ML estimates for materials that may not exist.

ML-r2SCAN+rVV10 gives BaPd intermetallic in P63/mmc a reflectance R(λ_dip) of 34 %.

ML-DFT-r2SCAN gives ScAu5P in P4/mmm a reflectance R(λ_dip) of 49 %.

ML-DFT-r2SCAN gives CaNi6As4 in P-6m2 a reflectance R(λ_dip) of 39 %.

ML-DFT-r2SCAN predicts that tantalum telluride (Ta3Te2) in P21/m has a reflectance R(λ_dip) of 42 %.

ML-DFT-r2SCAN gives Sc5Cu3 intermetallic in P4/mmm a reflectance R(λ_dip) of 36 %.

ML-DFT-r2SCAN predicts that Nb2ZnGa intermetallic in P21/m has a reflectance R(λ_dip) of 47 %.

ML-DFT-r2SCAN predicts that Ru4Zn6Zr3Mg2Hf in P4/nmm has a reflectance R(λ_dip) of 50 %.

ML-DFT-r2SCAN predicts that manganese iron cobalt antimonide (Mn3FeCo4Sb2) in I4/mmm has a reflectance R(λ_dip) of 45 %.

ML-DFT-r2SCAN predicts that Y4AlV12Pd intermetallic in C2/m has a reflectance R(λ_dip) of 52 %.

ML-DFT-r2SCAN gives SrAu10In intermetallic in Pmmm a reflectance R(λ_dip) of 49 %.

ML-DFT-r2SCAN predicts that CaTb2P2Ir4Pt3 in P4mm has a reflectance R(λ_dip) of 48 %.

ML-DFT-r2SCAN gives SrTiAu2 intermetallic in P4/mmm a reflectance R(λ_dip) of 42 %.

ML-DFT-r2SCAN predicts that Y3PtPd2Sn3 intermetallic in P-62m has a reflectance R(λ_dip) of 43 %.

ML-DFT-r2SCAN predicts that MgHfTa in C2/c has a reflectance R(λ_dip) of 52 %.

ML-DFT-r2SCAN predicts that NiAuGa4 intermetallic in P4/mmm has a reflectance R(λ_dip) of 50 %.

ML-DFT-r2SCAN predicts that Ca4Nb4O11 in P4/mmm has a reflectance R(λ_dip) of 6 %.

ML-DFT-r2SCAN gives YZr2ZnGa2 intermetallic in Amm2 a reflectance R(λ_dip) of 39 %.

ML-DFT-r2SCAN predicts that Au2Pt6LuNaB2 in P6/mmm has a reflectance R(λ_dip) of 52 %.

ML-DFT-r2SCAN predicts that Zn3GaAl3 intermetallic in R-3 has a reflectance R(λ_dip) of 81 %.

ML-DFT-r2SCAN predicts that nickel silver silicide (Ni3Ag3Si2) in R3m has a reflectance R(λ_dip) of 41 %.

ML-r2SCAN+rVV10 predicts that Bi5S8 in F-43m has a reflectance R(λ_dip) of 28 %.

ML-DFT-r2SCAN gives NiAgZn intermetallic in Cm a reflectance R(λ_dip) of 50 %.

ML-DFT-r2SCAN gives La5Ga4Al in P4/mmm a reflectance R(λ_dip) of 59 %.

ML-DFT-r2SCAN predicts that Au2SbTe2 in P-3m1 has a reflectance R(λ_dip) of 63 %.

ML-DFT-r2SCAN predicts that Ba11Sr4Ca4Ge6Au2 in Fmmm has a reflectance R(λ_dip) of 40 %.

ML-DFT-r2SCAN predicts that ScHfRuAl intermetallic in P4mm has a reflectance R(λ_dip) of 50 %.

ML-DFT-r2SCAN gives lanthanum gallium germanide (La2Ga3Ge) in Fmmm a reflectance R(λ_dip) of 42 %.

ML-DFT-r2SCAN gives Sc6Pd5Cu intermetallic in Immm a reflectance R(λ_dip) of 20 %.

ML-DFT-r2SCAN gives Mn3Ga2Ge4Ir9 in P-3 a reflectance R(λ_dip) of 46 %.

ML-DFT-r2SCAN predicts that AuPdSn4 in P4/mmm has a reflectance R(λ_dip) of 64 %.

ML-DFT-r2SCAN gives titanium molybdenum nitride (Ti3MoN5) in Amm2 a reflectance R(λ_dip) of 32 %.

ML-DFT-r2SCAN predicts that Au3Sn4Cu10Mg9Eu2La9 in P4/mmm has a reflectance R(λ_dip) of 48 %.